A fitted model's guesses (not calculations).

Compound & Symmetry & System & Theory & Remark & Result \\
\hline
InSe & P63/mmc, #194 & Mg at the Se position (MgSe), under the most favorable growth conditions for the defect & ML-r²SCAN+rVV10 with HSE06 band edges & further charges may be stable & defect formation energy E^f for a mid-gap Fermi level 2.13 eV \\
PbFe2Cr2Br12 & Pn-3m, #224 & - & ML-r²SCAN & - & formation enthalpy -0.86 eV per atom \\